Note: every value here is a machine-learned estimate of the named method's result; none was calculated or measured. Some random noise has been added.

When a layer of Bi (0001) on a substrate of anti-rutile-type Ti2N (111) with an amount of oxygen equivalent to 1.50 ML sandwiched between them (remark: not checked against measurements) is treated with surrogate r2SCAN meta-GGA, the work of separation after relaxation is 0.1 J/m^2.
Property: solute segregation energy (energy with the dopant at its preferred interface site less that with it in the semiconductor); system: the Nb_i defect at the boundary between SiGe (100) and a film of HfSi2 (C49) (remark: an idealized interface); surrogate r2SCAN meta-GGA value: -2.65 eV.
For C on O's site next to S on O's site in β-Ga2O3 (C2/m), the association energy for neutral pair from neutral constituents (energy released on pairing) expected from surrogate HSE06 hybrid DFT is -0.7 eV.
The surrogate r2SCAN meta-GGA value of the film-substrate work of separation (including relaxation, with the impurity remaining on the surface where it is more stable) for the Au (111)/scheelite-type BaWO4 (001) junction incorporating 10.6 atoms of silicon per square nanometre (remark: not checked against measurements) is about 0.1 J/m^2.
The surrogate r2SCAN meta-GGA value of the segregation energy per atom (most stable interface position minus a position inside the semiconductor) for one zinc atom in an interstitial position at the interface between YIn3 and Si (110) (remark: an idealized interface) is about -2.57 eV.
